Neural-network predictions (not simulated directly)

Task: estimate the ML-r2SCAN+rVV10 shifted to the HSE06 gap result for B8H20Cl4N2Tl (No. 14).
Answer: refractive index at long wavelengths 1.68